# Machine-learning estimates for materials that may not exist (not calculations)

* (0001) AgCaCl3 surface (R3c): ML-r2SCAN+rVV10 ionisation energy 7.06 eV
* (110) VCrNiO4 surface (P4_122): ML-r2SCAN+U ionisation energy 4.48 eV
* (10-14) HBe4SiP2 surface (R-3m): ML-r2SCAN ionisation energy 4.39 eV
* (20-25) GaLaPo2 surface (R-3m): ML-r2SCAN+rVV10 ionisation energy 4.11 eV
* (1-10) AgGeSeO3 surface (P1): ML-r2SCAN ionisation energy 5.89 eV
* Ag2Zn2O5 (Pna21), (010) surface: ML-r2SCAN+rVV10 ionisation energy 6.39 eV
* (001) I2Si2O5 surface (C2): ML-r2SCAN ionisation energy 5.99 eV
* (100) Zr4BeTe2Br12 surface (P-1): ML-r2SCAN+rVV10 ionisation energy 5.61 eV
* (10-11) Gd4Ca3O9 surface (R3m): ML-r2SCAN ionisation energy 4.71 eV
* (001) ZnEr2S4 surface (Pnma): ML-r2SCAN+rVV10 (remark: 4f levels left out) ionisation energy 6.48 eV
* (001) MnAsS3 surface (C2/m): ML-r2SCAN+rVV10 ionisation energy 6.08 eV
* (100) Cr4InAuS8 surface (F-43m): ML-r2SCAN+rVV10 ionisation energy 5.45 eV
* (100) MoGa2ScO6 surface (C2/c): ML-r2SCAN+U+rVV10 ionisation energy 5.73 eV
* (110) Zn2K2O3 surface (P4_32_12): ML-r2SCAN ionisation energy 3.27 eV
* Cu3MoO6 (P21/c), (11-2) surface: ML-r2SCAN ionisation energy 6.42 eV
* (100) Mn3Ni2S8 surface (C2/m): ML-r2SCAN+U ionisation energy 5.93 eV
* (011) AuLiI4 surface (P2_1/c): ML-r2SCAN+rVV10 ionisation energy 6.38 eV
* (0001) Al7InO12 surface (R-3): ML-r2SCAN ionisation energy 6.36 eV
* (010) CdErRbTe3 surface (Cmcm): ML-r2SCAN+rVV10 (remark: 4f levels left out) ionisation energy 3.13 eV
* (111) caesium sulfide surface (Fm-3m): ML-r2SCAN+rVV10 ionisation energy 2.58 eV
* (0001) Pb2SeBr2 surface (R-3m): ML-r2SCAN+rVV10 ionisation energy 6.53 eV
* Sr2Ag5ScS6 (C2/m), (110) surface: ML-r2SCAN ionisation energy 5.22 eV
* (021) V6Hf4La4K2Ge2O29 surface (P-1): ML-r2SCAN ionisation energy 3.77 eV
* (001) TcPbF6 surface (C2/m): ML-r2SCAN ionisation energy 6.90 eV
* (100) potassium sulphide surface (I4/m): ML-r2SCAN+rVV10 ionisation energy 3.03 eV
* (110) cubic perovskite sodium magnesium hydride surface: ML-r2SCAN ionisation energy 5.65 eV
* Be2Mn3O8 (P4332), (110) surface: ML-r2SCAN ionisation energy 7.33 eV
* (30-1) Hg2Zn3C5O15 surface (C2): ML-r2SCAN ionisation energy 6.94 eV
* (10-10) TiY2BaO6 surface (R3): ML-r2SCAN ionisation energy 4.64 eV
* (010) Bi2Nb2As2SeO10 surface (P-1): ML-r2SCAN+D4 ionisation energy 5.84 eV
* (211) AlCaKF6 surface (Imma): ML-r2SCAN ionisation energy 7.99 eV
* YAgS2 (P-1), (100) surface: ML-r2SCAN ionisation energy 5.76 eV